Rough figures, taken from calculations and perturbed at random

We ran approximate DFT-HSE06 on the complex formed by a S-for-O substitution and a Ti-for-Hf substitution in monoclinic hafnium oxide and found that its binding energy (positive if they attract) (S_O(+2) + Ti_Hf(0) → S_O–Ti_Hf(+2)) is 1 eV.